Surrogate-model predictions

{"formula": "4H-SiC", "case": "P_C substitution paired with a chlorine interstitial", "xc": "estimated HSE06", "charge-neutral pair binding energy [eV]": 2.04}